# Estimates from a network trained on simulations for known or invented materials

We ran ML-r²SCAN+rVV10 on BaSiTe3Pd6Au (space group R3m) and found that its 11 component of the elastic stiffness tensor in Voigt notation is 125 GPa. When monoclinic KPdF5 (space group C2/c) is calculated with ML-r²SCAN, the ε_ionic is 2.5. When orthorhombic Au3Pd3Al (space group Cmmm) is calculated with ML-r²SCAN, the T_lum (film thickness 10 nm) is 28 %. We ran ML-r²SCAN on LaCuSbO (space group P4/nmm) and found that its unscreened Drude plasma energy is 3.6 eV. We ran ML-r²SCAN shifted to the HSE06 gap on monoclinic Na3La2NpS6 (space group C2/m) and found that its long-wavelength index of refraction is 2.2. We ran ML-r²SCAN on hexagonal LuGe2 (space group P63/mmc) and found that its 12 component of the elastic stiffness tensor in Voigt notation is 65 GPa. We ran ML-HSE on Au7H6MnIGa4 (space group C2) and found that its predicted lowest direct energy gap with spin–orbit effects is 1.2 eV. We ran ML-r²SCAN on tetragonal DyMn3Si (space group P4/nmm) (remark: 4f moments left out) and found that its net magnetization is 0.01 T. When Al at the B position in dolomite-type CaSn(BO3)2 (in the growth environment that most promotes this defect) is calculated with ML-r²SCAN with HSE06 band edges (remark: further charges may be stable), the energy of formation for net charge +2 with the electron chemical potential at the VBM is 0.1 eV. We ran ML-r²SCAN+rVV10 shifted to the HSE06 gap on orthorhombic C24H28O2 (space group Pnma) and found that its 589 nm refractive index is 1.8. We ran ML-r²SCAN on hexagonal Li2In12Co7Ni28Pd9 (space group P-6m2) and found that its cohesive energy per atom is 4.1 eV per atom. We ran ML-r²SCAN on AgSbSO2F6 (space group P21/c) and found that its energy spacing of the two uppermost valence bands is 0.00 eV.